FeBF6 (R-3) | ML-HSE06 | electronic permittivity: 2.27
RbNaNiP2 (No. 63), (011) facet, from the bulk band edges | ML-HSE06 | ionization potential: 2.87 eV
amorphous Ta96Al2Ag2 oxide | ML-r2SCAN+rVV10 (remark: a learned potential made the glass) | formation energy: -3.01 eV/atom
crystalline CrMo on amorphous HfO2 | ML-r²SCAN (remark: a learned potential made the glass; this method failed a lab check) | effective work function: 3.96 eV
P-3m1 Ho2O2Se(0001) on P63mc BeO(0001)A | ML-r2SCAN+rVV10 with HSE06 band edges (remark: 4f levels left out) | valence offset (film less substrate): 3.09 eV
BaRu3Ag6 (No. 63), (010) facet | ML-RPBE | adsorption energy of H by RPBE: 0.01 eV
In(101) on Sc2O3(110) (bixbyite structure) | ML-r2SCAN+rVV10 with HSE06 band edges | electron barrier: 1.93 eV
CaHf7S12 (No. 63) | ML-HSE06 | predicted band gap: 0.00 eV
ScSi contact to AlN (0001) | ML-r²SCAN | interface energy: 1.82 J/m²
Ba2WO5 (Pnma) | ML-r²SCAN | predicted band gap: 3.33 eV
Ca2ScSbO6 (No. 2), temperature: 300 | ML-r²SCAN | mean lattice thermal conductivity with one isotope of each element at 300 K by the Boltzmann equation in r2SCAN: 5.5 W/(m K)
BaIrTe3 (No. 62) | ML-r²SCAN | predicted band gap: 0.00 eV
Al2SeS4 (No. 12) | ML-DD-r2SCANH with spin-orbit coupling | predicted band gap: 2.25 eV
Ba7Hf7AlF45 (No. 67), (001) facet, from the bulk band edges | ML-r²SCAN | ionization potential: 8.99 eV
MoRhIr (No. 62) | ML-r²SCAN | resistivity at 300 K: 23.3 μΩ cm
CaLaNb2O3N3 (Pm), (010) surface | ML-r²SCAN | ionization potential: 4.57 eV
SiO2/HfO2 (amorphous, oxide dipole layer with Nb/P = 50/50) | ML-r²SCAN (remark: a learned potential made the glass; this method failed a lab check; the HfO2 is largely crystalline) | threshold shift: -0.383 V
Ca8LaInP2 (No. 123) | ML-r²SCAN | predicted band gap: 0.00 eV
Bi2WO6 (Aea2), Sn on Bi's site | an ML model of the study of a defect (r2SCAN, against HSE06's band edges) (remark: further charges may be stable) | defect's formation energy in mid-gap, under the growth that favours it: 0.97 eV
film of body-centered cubic Li (110) on zircon-type ZrSiO4 (100) | ML-r2SCAN+rVV10 (remark: this method failed a lab check) | work of separation: 1.29 J/m²
TaAlReIn (P4/nmm), (001) surface | ML-r²SCAN | work function: 3.77 eV
film of cubic Lu2Ti2O7 (110) on hexagonal MoTe2 (0001), fit 2 | ML-r2SCAN+rVV10 (remark: this method failed a lab check) | work of separation: 0.35 J/m²
AcScSiS (P4/nmm) | ML-r²SCAN | energy of formation: -1.47 eV per atom
amorphous Si46La44Mg10 oxide | ML-r²SCAN (remark: a learned potential made the glass) | predicted gap with tail states: 4.50 eV